compound, method, remark, result
Pd(111) on Si-ended Mo3Si(110) (A15 structure), ML-r2SCAN+rVV10, this method failed a lab check, interfacial work of separation 4.1 J/m²
amorphous Zr32Cu30Ti38, ML-DFT-r2SCAN, a learned potential made the glass, formation energy relative to the pure elements 0.0 eV atom⁻¹